Calculated results with some random noise added

- β-Ga2O3 (C2/m), C on O's site next to interstitial Ga: approximate DFT-HSE06 (remark: C_O–Ga_i(+7) may not be converged) binding energy for C_O⁴⁺ + Ga_i³⁺ ⇌ (C_O–Ga_i)⁷⁺ (energy released on pairing) -2.48 eV
- alpha-GaN, In–H complex (In_Ga–H_i): approximate DFT-HSE06 binding energy for In_Ga⁰ + H_i⁻ ⇌ (In_Ga–H_i)⁻ (energy released on pairing) 0.19 eV